Crystal & Space group & Case & Method & Remark & Result \\
\hline
orthorhombic Ca1 Mg1 Si1 & Pnma & - & ML-r2SCAN & - & static dielectric constant κ 27.2 \\
orthorhombic Ba4 O8 Rh1 Sb1 & Cmmm & - & ML-HSE06 & - & high-frequency dielectric constant 4.28 \\
orthorhombic K2 O3 Si1 & Cmcm & interstitial potassium (K$_{i}$) & ML-r2SCAN with HSE06 band edges & further charges may be stable & (+1/0) CTL above the VBM 5.54 eV \\
cubic Mn1 Se4 Zn3 & P$\bar{4}$3m & neutral zinc vacancy defect (Vac$_{Zn}$), Zn-rich limit & ML-r2SCAN & - & ΔE$_{f}$ 3.39 eV \\
Zr2Co3Ge & R-3m & - & ML-r2SCAN & - & shear modulus 80 GPa \\
BaPt gate electrode on amorphous ZrO$_{2}$, interfacial oxygen 2 nm⁻² & - & - & ML-r2SCAN & a learned potential made the glass; this method failed a lab check & effective work function 3.65 eV \\
MnPd(001)/BaHCl(001) & - & - & ML-r2SCAN+rVV10 & this method failed a lab check & interfacial work of separation 0.61 J/m² \\
orthorhombic B6 Ru1 Y2 & Pbam & - & ML-r2SCAN & - & heat of formation -0.73 eV atom⁻¹ \\
monoclinic In2 Li1 O11 P3(100) surface & P2$_{1}$/c & - & ML-r2SCAN & - & surface energy γ 0.70 J/m² \\
CdTi on amorphous ZrO2 with 4.5 O/nm² between them & - & - & ML-r2SCAN & a learned potential made the glass & unrelaxed work of separation 3.54 J/m² \\
monoclinic Mo1 O6 Te1(100) surface & Pc & - & ML-r2SCAN & - & VBM depth below vacuum 8.56 eV \\
Ca$_{0.73}$Zr$_{0.22}$Cu$_{0.05}$ metallic glass & - & - & ML-r2SCAN & a learned potential made the glass & density ρ 2.31 g/cm^3 \\
tetragonal Ba2 Ca1 Zn1 & P4/mmm & calcium–barium anti-site defect pair, charge: 0 & ML-r2SCAN & - & defect formation energy E$_{form}$ of a closely spaced antisite pair -0.04 eV \\
orthorhombic Rb3 S2 Ta1 Te2 & Pnma & temperature: 300 & ML-r2SCAN+rVV10 & - & isotope-pure κ$_{ph}$ at T = 300 K, averaged over directions (BTE, r2SCAN) 0.323 W/(m K) \\
trigonal Co1 Ni2(0001) surface & P$\bar{3}$m1 & - & ML-vdW-DF-cx & - & electron work function 5.03 eV \\
a-Hf$_{0.31}$Te$_{0.3}$La$_{0.25}$Y$_{0.14}$O$_{x}$ & - & - & ML-r2SCAN & a learned potential made the glass & dielectric constant κ (static) 18.6 \\